Neural-network predictions for possibly hypothetical materials

AgPdO₅V (P-1) by ML-r2SCAN → spacing of the two lowest conduction bands in the spin channel of the CBM 0.09 eV
InPt₂Hf₂Sb (P-1) by ML-r2SCAN → ρ 13.0 g/cc
ZnAuLa (Pnma) by ML-r2SCAN → plasmonic quality factor −ε1/ε2 at 633 nm 0.57
CaSr₂Ge₃O₉ (Pm) by ML-r2SCAN → E_CB2 − E_CB1 1.55 eV
BiI₃(0001) (R-3) grown on MoB(001) (I4₁/amd), fit 2 by ML-r2SCAN+rVV10 → closest atomic contact across the interface 2.88 Å
Fe₈GaNb₇TeP₇ (Cmc2₁) by ML-r2SCAN → electrical resistivity times electron mean free path (ρ·λ) for transport along the best axis 33.0 ×10⁻¹⁶ Ω m²
Ca(111) deposited on corundum-structured Al₂O₃(0001) by ML-r2SCAN+rVV10 (remark: this method failed a lab check) → W_adh (upper limit 2 × metal surface energy) 1.13 J m⁻²
YCu6Ag6 (Immm) by ML-r2SCAN → interband part of Im ε(ω) at a photon energy of 0.5 eV 140